Machine-learning estimates, not calculations

formula & symmetry & system & theory & migration barrier [eV] \\
\hline
TiO2 (titanium dioxide) & I4_1/amd & F_{i} migration, anatase, q=+1 & surrogate HSE06 & 1.93 \\
WS2 (tungsten disulfide) & P6_3/mmc & Br_{i} migration, bulk 2H, q=-1 & ML-estimated HSE06 & 1.06 \\